{"formula": "monoclinic K3La(BH4)6", "sg": "P2_1/c, monoclinic", "xc": "ML-r2SCAN and HSE06", "total infrared intensity [km/mol]": 13132}
{"formula": "KNp(CO4)2", "sg": "C2/c", "xc": "ML-r2SCAN and HSE06", "total infrared intensity [km/mol]": 9541}
{"formula": "rhombohedral ScAl7O12", "sg": "R-3, rhombohedral", "xc": "ML-r2SCAN", "total infrared intensity [km/mol]": 17013}
{"formula": "monoclinic CdCr(AsO4)2", "sg": "C2/m, monoclinic", "xc": "ML-r2SCAN+U and HSE06", "total infrared intensity [km/mol]": 11285}
{"formula": "YAgGeTe3Se", "sg": "P-1", "xc": "ML-r2SCAN+rVV10 and r2SCAN", "total infrared intensity [km/mol]": 1195}
{"formula": "trigonal SnB2O3F2", "sg": "P31m, trigonal", "xc": "ML-r2SCAN", "total infrared intensity [km/mol]": 6931}
{"formula": "rhombohedral HgMg4S5", "sg": "R3m, rhombohedral", "xc": "ML-r2SCAN+rVV10 and r2SCAN", "total infrared intensity [km/mol]": 3677}
{"formula": "monoclinic LiPr2InO6", "sg": "P2_1/c, monoclinic", "xc": "ML-r2SCAN and HSE06", "total infrared intensity [km/mol]": 6844}
{"formula": "NaBiSe2", "sg": "R-3m", "xc": "ML-r2SCAN+rVV10 and r2SCAN", "total infrared intensity [km/mol]": 1384}
{"formula": "hexagonal Eu4OBr6", "sg": "P6_3mc, hexagonal", "xc": "ML-r2SCAN+rVV10 and HSE06", "total infrared intensity [km/mol]": 2009}
{"formula": "orthorhombic CuSrO2", "sg": "Cmme, orthorhombic", "xc": "ML-r2SCAN and HSE06", "total infrared intensity [km/mol]": 2143}
{"formula": "tetragonal CuMg30TiO32", "sg": "P4/mmm, tetragonal", "xc": "ML-r2SCAN", "total infrared intensity [km/mol]": 36984}